According to ML-r2SCAN meta-GGA, MoIr on top of BeTe(001) has an interface energy of 1.61 J/m^2.
At the ML-r2SCAN meta-GGA level, ScIn3 on top of InAs(001) shows an interface energy of 0.23 J/m^2.
At the ML-r2SCAN meta-GGA level, Gd on top of AlP(001) shows an interface energy of -2.07 J/m^2.
According to ML-r2SCAN meta-GGA, TaPt2 on top of InGaP2(001) has an interface energy of 0.91 J/m^2.
At the ML-r2SCAN meta-GGA level, Ir2Si on top of AlP(001) shows an interface energy of 0.73 J/m^2.
At the ML-r2SCAN meta-GGA level, La3In on top of InAlAs2(001) shows an interface energy of -2.08 J/m^2.
According to ML-r2SCAN meta-GGA, Ni3Sn4 on top of GaAs(001) has an interface energy of 0.91 J/m^2.
According to ML-r2SCAN meta-GGA, Sc3RuC4 on top of Si(001), with segregated Mg has an interface energy of 0.34 J/m^2.
At the ML-r2SCAN meta-GGA level, RuGa on 6H-SiC(000-1) shows an interface energy of 1.56 J/m^2.
At the ML-r2SCAN meta-GGA level, ScIr on top of InGaP2(001) shows an interface energy of 0.27 J/m^2.
At the ML-r2SCAN meta-GGA level, ScGa2 on top of CdS(10-10) shows an interface energy of -0.32 J/m^2.
At the ML-r2SCAN meta-GGA level, NbNi3 on Si(001) shows an interface energy of 0.06 J/m^2.